# Approximate values from a learned model for materials that may not exist (not calculations)

Calculations on a Cr₃Mo electrode on a-ZrO₂ with ML-DFT (r2SCAN) (remark: a learned potential made the glass; this method failed a lab check) yield an effective work function of 4.06 eV.
Calculations on a Mn₃Pt electrode on a-SiO₂ with ML-DFT (r2SCAN) (remark: a learned potential made the glass; this method failed a lab check) yield an effective work function of 4.50 eV.
With ML-DFT (r2SCAN), we obtain for a crystalline Ti₃ScC₄ electrode on a-HfO₂ (remark: a learned potential made the glass; this method failed a lab check) an effective work function of 3.51 eV.
Calculations on a Ca₃Re electrode on a-SiO₂ with ML-DFT (r2SCAN) (remark: a learned potential made the glass; this method failed a lab check) yield an effective work function of 2.96 eV.
With ML-DFT (r2SCAN), we obtain for an Os₃Mn electrode on a-Al₂O₃ (remark: a learned potential made the glass; this method failed a lab check) an effective work function of 4.55 eV.
With ML-DFT (r2SCAN), we obtain for BaCd on amorphous ZrO2 with 7 O/nm² between them (remark: a learned potential made the glass; this method failed a lab check) an effective work function of 3.76 eV.
Calculations on Lu3Hf on amorphous Al2O3 with ML-DFT (r2SCAN) (remark: a learned potential made the glass; this method failed a lab check) yield an effective work function of 3.41 eV.
With ML-DFT (r2SCAN), we obtain for Be3Pd on amorphous SiO2 (remark: a learned potential made the glass; this method failed a lab check) an effective work function of 4.01 eV.
Calculations on a crystalline Zr₃TiN₄ electrode on a-ZrO₂, interfacial oxygen 7 nm⁻² with ML-DFT (r2SCAN) (remark: a learned potential made the glass; this method failed a lab check) yield an effective work function of 4.39 eV.
With ML-DFT (r2SCAN), we obtain for a Ta₃Ir electrode on a-ZrO₂, interfacial oxygen 7 nm⁻² (remark: a learned potential made the glass; this method failed a lab check) an effective work function of 4.06 eV.
Calculations on CrTa on amorphous ZrO2 with ML-DFT (r2SCAN) (remark: a learned potential made the glass; this method failed a lab check) yield an effective work function of 3.96 eV.
Calculations on an Ag₃Ir electrode on a-ZrO₂ with ML-DFT (r2SCAN) (remark: a learned potential made the glass; this method failed a lab check) yield an effective work function of 4.15 eV.
With ML-DFT (r2SCAN), we obtain for a PtTl electrode on a-HfSiO₄ (remark: a learned potential made the glass; this method failed a lab check) an effective work function of 4.26 eV.
With ML-DFT (r2SCAN), we obtain for a ReRu electrode on a-SiO₂ (remark: a learned potential made the glass; this method failed a lab check) an effective work function of 4.30 eV.
Calculations on a MgTa electrode on a-HfSiO₄ with ML-DFT (r2SCAN) (remark: a learned potential made the glass; this method failed a lab check) yield an effective work function of 3.70 eV.
With ML-DFT (r2SCAN), we obtain for a Sc electrode on a-Al₂O₃ (remark: a learned potential made the glass; this method failed a lab check) an effective work function of 3.44 eV.
With ML-DFT (r2SCAN), we obtain for a crystalline W₃Mg electrode on a-HfO₂ (remark: a learned potential made the glass; this method failed a lab check) an effective work function of 3.82 eV.
With ML-DFT (r2SCAN), we obtain for crystalline Rh3Ru on amorphous ZrO2 with 2 O/nm² between them (remark: a learned potential made the glass; this method failed a lab check) an effective work function of 4.99 eV.
Calculations on HfPt on amorphous SiO2 with ML-DFT (r2SCAN) (remark: a learned potential made the glass; this method failed a lab check) yield an effective work function of 3.87 eV.
Calculations on a Ta₃Zn electrode on a-HfO₂ with ML-DFT (r2SCAN) (remark: a learned potential made the glass; this method failed a lab check) yield an effective work function of 3.77 eV.
Calculations on BaTi on amorphous HfO2 with ML-DFT (r2SCAN) (remark: a learned potential made the glass; this method failed a lab check) yield an effective work function of 3.27 eV.
Calculations on a largely disordered HfIr electrode on a-HfO₂, interfacial oxygen 4.5 nm⁻² with ML-DFT (r2SCAN) (remark: a learned potential made the glass; this method failed a lab check) yield an effective work function of 3.93 eV.
With ML-DFT (r2SCAN), we obtain for a MoPd electrode on a-ZrO₂ (remark: a learned potential made the glass; this method failed a lab check) an effective work function of 4.37 eV.
Calculations on crystalline MoAlC2 on amorphous ZrO2 with 2 O/nm² between them with ML-DFT (r2SCAN) (remark: a learned potential made the glass; this method failed a lab check) yield an effective work function of 3.80 eV.
With ML-DFT (r2SCAN), we obtain for a ReZr electrode on a-HfSiO₄ (remark: a learned potential made the glass; this method failed a lab check) an effective work function of 3.91 eV.
Calculations on a Lu₃Fe electrode on a-ZrO₂, interfacial oxygen 7 nm⁻² with ML-DFT (r2SCAN) (remark: a learned potential made the glass; this method failed a lab check) yield an effective work function of 3.49 eV.
With ML-DFT (r2SCAN), we obtain for largely disordered Tl3Ir on amorphous Al2O3 with 4.5 O/nm² between them (remark: a learned potential made the glass; this method failed a lab check) an effective work function of 4.81 eV.
With ML-DFT (r2SCAN), we obtain for a Pd₃Lu electrode on a-SiO₂ (remark: a learned potential made the glass; this method failed a lab check) an effective work function of 4.23 eV.
Calculations on Zr3Hf on amorphous ZrO2 with ML-DFT (r2SCAN) (remark: a learned potential made the glass; this method failed a lab check) yield an effective work function of 3.71 eV.
Calculations on a crystalline Ta₃HfN₄ electrode on a-HfO₂ with ML-DFT (r2SCAN) (remark: a learned potential made the glass; this method failed a lab check) yield an effective work function of 4.45 eV.
Calculations on an AgAl electrode on a-Al₂O₃ with ML-DFT (r2SCAN) (remark: a learned potential made the glass; this method failed a lab check) yield an effective work function of 3.75 eV.
Calculations on crystalline ZrTiC2 on amorphous HfO2 with ML-DFT (r2SCAN) (remark: a learned potential made the glass; this method failed a lab check) yield an effective work function of 4.67 eV.